crystal, method, remark, result
ZnS₁₋ₓTeₓ (x = 0.875)/InₓGa₁₋ₓP (x = 0.875) heterojunction on GaSb(001), ML-HSE06 with spin–orbit coupling, this method failed a lab check, valence band step from In₀.₈₇₅Ga₀.₁₂₅P to ZnS₀.₁₂₅Te₀.₈₇₅ 0.10 eV
CdTe/Hg0.3125Cd0.625Mg0.0625Te on GaSb(001), ML-HSE06 with spin–orbit coupling, this method failed a lab check, valence band step from Hg₀.₃₁₂₅Cd₀.₆₂₅Mg₀.₀₆₂₅Te to CdTe -0.14 eV